# Estimates from a network trained on simulations for known or invented materials (not calculations)

| Formula | Space group | Case | Method | Remark | Result |
|---|---|---|---|---|---|
| La3Mg2Ga3Cu7 (103) surface | I-4m2 | - | ML-DFT (PBEsol) | - | surface energy 1.2 J/m2 |
| W4ReSi10 (101) surface | I4/m | - | ML-DFT (PBEsol) | - | surface energy 2.3 J/m2 |
| BaSrNI | R3m | - | ML-r2SCAN meta-GGA | - | compression modulus 41 GPa |
| Cu (001) deposited on IrSi (011) (MnP type) | - | - | ML-r2SCAN+rVV10 | this method failed a lab check | work of separation (WoS) 3.1 J/m2 |
| TaPt6Al | P4/mmm | - | ML-r2SCAN meta-GGA | - | ρ(300 K) 25 μΩ·cm |
| V(110) on Li2O(111) (antifluorite structure) | - | - | ML-r2SCAN+rVV10 with HSE06 band edges | - | electron injection barrier 3.8 eV |
| Na(110) on LaOCl(001) (matlockite structure) | - | - | ML-r2SCAN+rVV10 with HSE06 band edges | - | electron injection barrier 0.5 eV |
| CaY2Ge2 | P4/mbm | - | ML-DFT (PBEsol) | - | G 50 GPa |
| Th3HfO8 (010) surface | P21/c | from the bulk band edges | ML-r2SCAN meta-GGA | - | ionization potential 6.5 eV |
| Xe (110)/RuSi (110) heterojunction | - | - | ML-r2SCAN+rVV10 with HSE06 band edges | - | valence band step from RuSi to Xe -3.1 eV |
| ML BiOI/PdBi2 interface | - | - | ML-r2SCAN+rVV10 | - | Wad (unrelaxed) 0.3 J/m2 |
| C4H6LiN3O6 | P-1 | - | ML-HSE06 hybrid DFT | - | predicted energy band gap 4.7 eV |